Surrogate-model predictions

Crystal	Symmetry	System	Functional	Remark	Result
zinc-blende InP	-	complex of P on the In sublattice and substitutional Ga on the P site at nearest-neighbour separation	ML-HSE06	-	binding energy (positive if they attract) (Ga_P(-1) + P_In(+1) → Ga_P–P_In(0)) 2.19 eV
HfSiO4	I41/amd	one Ga atom in place of a host Si atom as a nearest neighbour of Ti occupying one Hf site	surrogate HSE06	-	binding energy (positive if they attract) (between neutral defects) 0.33 eV
beta-Si3N4	P63/m	Nb_Si-Sn_Si complex	surrogate HSE06	-	binding energy for Nb_Si(-1) + Sn_Si(-2) → Nb_Si–Sn_Si(-3) -0.19 eV
wurtzite AlN	P63mc	arsenic on the aluminum site paired with a Be_Al substitution	estimated HSE06	shallow levels aren't counted	-1/-3 transition level relative to the CBM (downward) 0.16 eV
HfO2	Pca21	K at an interstitial site with substitutional C on the O site as its nearest neighbour	ML-estimated HSE06	-	neutral-state association energy 3.28 eV
diamond (C)	-	1NN complex of an empty C lattice site with one B atom in place of a host C atom	ML-HSE06	shallow levels aren't counted	E(-1/-2) − E_VBM 3.28 eV
bixbyite Y2O3	-	interstitial Fe next to interstitial K	ML-estimated HSE06	-	binding energy (positive if they attract) (between neutral defects) 0.35 eV
α-quartz SiO2	P3221	interstitial F next to interstitial Si	ML-estimated HSE06	-	pair binding energy for a Fermi level at the conduction band's bottom -0.32 eV
zinc-blende GaAs	-	Ba on Ga's site next to Sn on Ga's site	ML-HSE06	-	binding energy, neutral complex from neutral partners 1.31 eV
zinc-blende CdTe	F-43m	nearest-neighbor pair of a Be interstitial and Na substituting for Cd	estimated HSE06	-	stabilization energy of the pair in Na_Cd(-1) + Be_i(+2) → Na_Cd–Be_i(+1) 0.91 eV
α-Al2O3	R-3c	Be on Al's site next to Se on O's site	ML-predicted HSE06	shallow levels aren't counted	ε(+1/0) referenced to the valence band edge 2.02 eV
HfZrO4	Pc	Sr-on-Hf substitution immediately neighbouring Sr substituting for Zr, an ordered alloy	ML-HSE06	-	binding energy with pair and constituents neutral 0.89 eV